formula & space group & functional & intraband plasma frequency [eV] \\
\hline
ErTi7Nb7C7S15 & P3m1 & ML-r2SCAN+rVV10 & 2.21 \\